Neural-network predictions for possibly hypothetical materials (not calculations)

HfIr3/Si(100); ML-r²SCAN; interfacial energy σ -0.08 J m⁻²
NbAu2/Si(110); ML-r²SCAN; interfacial energy σ 0.87 J m⁻²
V/SiGe(100); ML-r²SCAN; interfacial energy σ 0.22 J m⁻²
Be2Fe/4H-SiC(000-1); ML-r²SCAN; interfacial energy σ 2.64 J m⁻²
Gd/BeTe(001); ML-r²SCAN; interfacial energy σ -1.76 J m⁻²
IrGe/ZnO(0001); ML-r²SCAN; interfacial energy σ 1.36 J m⁻²
PtSb/GaSb(110); ML-r²SCAN; interfacial energy σ 0.36 J m⁻²
IrSn on InGaAs2(110); ML-r²SCAN; interfacial energy σ 0.68 J m⁻²
VPt on 3C-SiC(001); ML-r²SCAN; interfacial energy σ 1.59 J m⁻²
TiNi2Ga on AlN(000-1); ML-r²SCAN; interfacial energy σ 2.00 J m⁻²
LaOs2/SiGe(100); ML-r²SCAN; interfacial energy σ -0.87 J m⁻²
Ti3AlC2/Si(111); ML-r²SCAN; interfacial energy σ -1.00 J m⁻²